crystal & method & remark & Schottky barrier to the conduction band [eV] \\
\hline
ZrGa$_2$ contact to c-BN(110) & ML-r2SCAN with HSE06 band edges & this method failed a lab check & 2.89 \\
ZrC contact to Si(001) & ML-r2SCAN with HSE06 band edges & this method failed a lab check & 0.34 \\
EuSi$_2$ contact to Si(111) & ML-r2SCAN with HSE06 band edges & this method failed a lab check & 0.54 \\
TiNi2Ga on GaN(10-10) & ML-r2SCAN with HSE06 band edges & this method failed a lab check & 0.74 \\
Rh$_2$Si contact to F-terminated diamond(001) & ML-r2SCAN with HSE06 band edges & this method failed a lab check & 1.60 \\
TiH$_2$ contact to GaAs(001) & ML-r2SCAN with HSE06 band edges & this method failed a lab check & 0.49 \\
Hf5Ga3 on GaN(10-10) & ML-r2SCAN with HSE06 band edges & this method failed a lab check & 0.65 \\
W on β-Ga2O3(100) & ML-r2SCAN with HSE06 band edges & this method failed a lab check & 0.34 \\
ZrNi2Ga on GaN(000-1) & ML-r2SCAN with HSE06 band edges & this method failed a lab check & 1.03 \\
ScP contact to Ge(110) & ML-r2SCAN with HSE06 band edges & this method failed a lab check & 0.48 \\
NbTe2 on AlN(000-1) & ML-r2SCAN with HSE06 band edges & this method failed a lab check & 3.14 \\
ScIn$_3$ contact to c-BN(001) & ML-r2SCAN with HSE06 band edges & this method failed a lab check & 2.99 \\
PtGa$_2$ contact to α-Ga$_2$O$_3$(0001) & ML-r2SCAN with HSE06 band edges & this method failed a lab check & 1.16 \\
CuSe$_2$ contact to SiGe(001) & ML-r2SCAN with HSE06 band edges & this method failed a lab check & 0.48 \\
Hf2Ni on Ga2AsSb(001) & ML-r2SCAN with HSE06 band edges & this method failed a lab check & 0.06 \\
NbAl$_3$ contact to SiGe(110) & ML-r2SCAN with HSE06 band edges & this method failed a lab check & 0.59 \\
Ti3Cu4 on Cd2SeTe(001) & ML-r2SCAN with HSE06 band edges & this method failed a lab check & -0.07 \\
HfPt$_3$ contact to CdZnTe$_2$(001) & ML-r2SCAN with HSE06 band edges & this method failed a lab check & 0.80 \\
Nb6C5 on Si(001), with segregated Er & ML-r2SCAN with HSE06 band edges & this method failed a lab check; 4f levels left out & 0.23 \\
ZrPt$_3$ contact to AlN(10$\bar{1}$0) & ML-r2SCAN with HSE06 band edges & this method failed a lab check & 2.98 \\
Er$_5$Si$_3$ contact to Si(110), with segregated In & ML-r2SCAN with HSE06 band edges & this method failed a lab check; 4f levels left out & 0.38 \\
PdH contact to Ge(001) & ML-r2SCAN with HSE06 band edges & this method failed a lab check & 0.59 \\
Mo$_2$N contact to InAs(001) & ML-r2SCAN with HSE06 band edges & this method failed a lab check & -0.43 \\
Ni$_2$Si contact to AlGaN$_2$(000$\bar{1}$) & ML-r2SCAN with HSE06 band edges & this method failed a lab check & 1.82 \\
HfNi$_2$Ga contact to AlGaN$_2$(10$\bar{1}$0) & ML-r2SCAN with HSE06 band edges & this method failed a lab check & 1.66 \\
Y$_5$Sn$_3$ contact to 3C-SiC(001) & ML-r2SCAN with HSE06 band edges & this method failed a lab check & 0.42 \\
Ga on N-terminated diamond(110) & ML-r2SCAN with HSE06 band edges & this method failed a lab check & 2.49 \\
CoPt contact to AlGaN$_2$(0001) & ML-r2SCAN with HSE06 band edges & this method failed a lab check & 2.33 \\
Zr$_6$FeAl$_2$ contact to Si(111) & ML-r2SCAN with HSE06 band edges & this method failed a lab check & 0.29 \\
AuAl$_2$ contact to 6H-SiC(0001) & ML-r2SCAN with HSE06 band edges & this method failed a lab check & 1.31 \\
PtPb$_4$ contact to α-Ga$_2$O$_3$(0001) & ML-r2SCAN with HSE06 band edges & this method failed a lab check & 1.55 \\
Au$_3$Cu contact to diamond(001) & ML-r2SCAN with HSE06 band edges & this method failed a lab check & 4.37 \\